Surrogate-model predictions for materials that may not exist

With ML-HSE, we obtain for Si–Sb glass (56 at.% Si and 44 at.% Sb) (remark: a learned potential made the glass) an estimated bandgap without tail states of 1.56 eV. With ML-HSE, we obtain for Ga–As–S glass (5 at.% Ga, 56 at.% As and 39 at.% S) (remark: a learned potential made the glass) an estimated bandgap without tail states of 2.04 eV. Calculations on silicon titanium oxynitride glass (Si0.53Ti0.47O1.742N0.172) with ML-r²SCAN (remark: a learned potential made the glass) yield an estimated electronic gap counting tail states of 2.50 eV. Calculations on Ge–As–Te–S glass (4 at.% Ge, 34 at.% As, 58 at.% Te and 4 at.% S) with ML-r²SCAN+D3 (remark: a learned potential made the glass) yield an estimated bandgap without tail states of 1.03 eV. Calculations on silicon aluminum oxynitride glass (Si0.94Al0.06O1.532N0.292) with ML-HSE (remark: a learned potential made the glass) yield an estimated electronic gap counting tail states of 5.14 eV. With ML-HSE, we obtain for amorphous Si46Al34Y20 oxynitride with 18% N (remark: a learned potential made the glass) an estimated electronic gap counting tail states of 4.68 eV. With ML-HSE, we obtain for amorphous Al67Si24Sr9 oxynitride with 39% N (remark: a learned potential made the glass) an estimated electronic gap counting tail states of 4.00 eV. With ML-HSE, we obtain for Ga–As–S glass (8 at.% Ga, 11 at.% As and 81 at.% S) (remark: a learned potential made the glass) an estimated bandgap without tail states of 2.53 eV. With ML-HSE, we obtain for Ge–Se glass (41 at.% Ge and 59 at.% Se) (remark: a learned potential made the glass) an estimated bandgap without tail states of 2.05 eV. Calculations on gallium oxynitride glass (GaO1.091N0.273) with ML-HSE (remark: a learned potential made the glass) yield an estimated electronic gap counting tail states of 3.32 eV. With ML-HSE, we obtain for Ge–As–Sb–Te glass (11 at.% Ge, 9 at.% As, 24 at.% Sb and 56 at.% Te) (remark: a learned potential made the glass) an estimated bandgap without tail states of 1.23 eV. Calculations on manganese-sulfur glass (25 at.% Mn and 75 at.% S) with ML-r²SCAN+D3 (remark: a learned potential made the glass) yield an estimated bandgap without tail states of 1.56 eV.